Neural-network predictions for possibly hypothetical materials:

We ran ML-HSE06 on SnN2O6F2 (Pm, #6) and found that its optical permittivity ε_opt is 2.34. We ran ML-PBEsol on Mg9In8Ga4O27 (P21) and found that its optical permittivity ε_opt is 4.12.